Estimates, from a fitted model

# ML-estimated band-gap energy [eV]; ML-estimated highest phonon frequency [cm⁻¹]; ML-estimated Debye temperature [K]
Sm1.96Ho0.04O3 4.90 570 371
TlGaP2Se6 2.13 500 157
K3LaCl6 6.43 247 195
Sm1.7Al0.3NiS4.13 1.37 426 303
In0.3Fe0.7AlTe3 0.81 356 190
Tl2Ge3Sn4Te12 0.42 201 154
Na2ZnSn0.1Ge1.9Se6 [I4/mcm] 2.29 325 186
LaNiO4 1.06 722 407
BaLiPO4 7.37 1089 396
BiScSe3 0.60 245 201
EuNbCuS3 0.99 359 279
Gd10Be3Sn3O24 4.93 859 410
RbSbPbO4 3.20 732 239
Al0.9Sb1.1Te0.06 1.25 338 268
Zn0.66Mn0.34Ga2Se4 2.41 284 246
Cs2ZnS8Sn3 2.77 405 188